Machine-learning estimates, not calculations

Crystal, Functional, Remark, Result
P6_3/mcm Sc5Ge3 (10-10) on P6/mmm LaCu2 (10-11), ML-predicted r²SCAN+rVV10, -, work of separation (WoS) 2.28 J/m^2
Pmc2_1 InGaN2 (010) [wurtzite (10-10)] on P6_3mc GaN (0001)B, ML-predicted r²SCAN+rVV10, -, work of separation (WoS) 2.96 J/m^2
Pnma Cr3C (010) on Fd-3m C (111), ML-predicted r²SCAN+rVV10, this method failed a lab check: work of separation, work of separation (WoS) 6.88 J/m^2
Pm-3m MgAg (100) on I4/mmm Y2BiO2 (101), ML-predicted r²SCAN+rVV10, -, work of separation (WoS) 1.24 J/m^2
Fm-3m PaN (100) on Im-3m Ir3Ge7 (100), ML-predicted r²SCAN+rVV10, -, work of separation (WoS) 2.57 J/m^2
Pmn21 WTe2(001) on Fd-3m LaMg2(111), ML-predicted r²SCAN+rVV10, -, work of separation (WoS) 1.33 J/m^2
P6_3/mmc Hf (0001) on Fm-3m NiSi2 (111), ML-predicted r²SCAN+rVV10, -, work of separation (WoS) 3.7 J/m^2
R3m NiS(11-20) on Cmcm CrB(021), ML-predicted r²SCAN+rVV10, -, work of separation (WoS) 3.94 J/m^2
Im-3m Nb (111) on P6_3/mmc YSF (0001), ML-predicted r²SCAN+rVV10, this method failed a lab check: work of separation, work of separation (WoS) 1.3 J/m^2
Fm-3m Pt (111) on Pm-3m ScPt (111), ML-predicted r²SCAN+rVV10, -, work of separation (WoS) 4.02 J/m^2
Fm-3m ErSb(100) on Pnma GaO2H(100), ML-predicted r²SCAN+rVV10, this method failed a lab check: work of separation, work of separation (WoS) 0.83 J/m^2
P4_2/nmc Nb4O5 (201) on P-3m1 Pd3P2S8 (0001), ML-predicted r²SCAN+rVV10, this method failed a lab check: work of separation, work of separation (WoS) 1.58 J/m^2
Rh(001) on MgWO4(−111) (wolframite structure), ML-predicted r²SCAN+rVV10, this method failed a lab check: a work of adhesion's change between two substrates, interfacial cleavage energy 1.26 J/m^2
P6_3/mmc TiSe (10-10) on Pm-3n Nb3Sn (100), ML-predicted r²SCAN+rVV10, -, work of separation (WoS) 2.25 J/m^2
I4/mmm NbPd3 (101) on I4/m Nb5Te4 (110), ML-predicted r²SCAN+rVV10, -, work of separation (WoS) 2.41 J/m^2
P6_3/mcm Y5Si3 (0001) on P6_3/mmc WSe2 (0001), ML-predicted r²SCAN+rVV10, this method failed a lab check: work of separation, work of separation (WoS) 1.06 J/m^2
Pnma Ir3Si4 (100) on Pnma SrHfO3 (010), ML-predicted r²SCAN+rVV10, this method failed a lab check: work of separation, work of separation (WoS) 1.79 J/m^2
P4/mmm MnPd (110) on I4/mcm TlInSe2 (110), ML-predicted r²SCAN+rVV10, this method failed a lab check: work of separation, work of separation (WoS) 1.43 J/m^2
Fm-3m TiN (100) on P4/nmm PrOBr (001), ML-predicted r²SCAN+rVV10, this method failed a lab check: work of separation, work of separation (WoS) 0.48 J/m^2
Fm-3m AcH2 (110) on C2/m Al2O3 (100), ML-predicted r²SCAN+rVV10, this method failed a lab check: work of separation, work of separation (WoS) 0.8 J/m^2
Pm-3m ErMg (110) on Pnma ZrGe (010), ML-predicted r²SCAN+rVV10, -, work of separation (WoS) 2.38 J/m^2
Pm-3m LaMg (111) on Fddd RuGa2 (001), ML-predicted r²SCAN+rVV10, this method failed a lab check: work of separation, work of separation (WoS) 2.59 J/m^2
Pm-3m LaPd3 (110) on P3_121 BaZnO2 (01-12), ML-predicted r²SCAN+rVV10, this method failed a lab check: work of separation, work of separation (WoS) 1.75 J/m^2
Fm-3m KI (110) on P3_121 GeO2 (10-11), ML-predicted r²SCAN+rVV10, -, work of separation (WoS) 0.55 J/m^2